formula; space group; case; method; result
AgMg₂GaO₄; No. 44; T = 300 K; ML-r2SCAN+rVV10; lattice thermal conductivity κ_l in the absence of isotopic disorder 7.6 W/m-K
MgNi2Se4S2; Pnnm; at 300 K; ML-r2SCAN+rVV10; lattice thermal conductivity κ_l in the absence of isotopic disorder 4.2 W/m-K
Zn₂FeRh₃S₈; No. 166; T = 300 K; ML-r2SCAN+U; lattice thermal conductivity κ_l in the absence of isotopic disorder 15.0 W/m-K
NiFeSbO₆; No. 147; T = 300 K; ML-r2SCAN+U; lattice thermal conductivity κ_l in the absence of isotopic disorder 15.3 W/m-K
Al₄Ge₃O₁₂; No. 51; -; ML-DFT (r2SCAN); lattice contribution to the thermal conductivity at room temperature (directional average, single isotope per element, r2SCAN + BTE) 22.6 W/m-K
Mg2TeSe; I-42d; at 300 K; ML-r2SCAN+rVV10; lattice thermal conductivity κ_l in the absence of isotopic disorder 10.6 W/m-K
RbCsSe; P-62m; -; ML-r2SCAN+rVV10; lattice contribution to the thermal conductivity at room temperature (directional average, single isotope per element, r2SCAN + BTE) 0.62 W/m-K
Bi2OSe2; C2/m; -; ML-r2SCAN+rVV10; lattice contribution to the thermal conductivity at room temperature (directional average, single isotope per element, r2SCAN + BTE) 2.00 W/m-K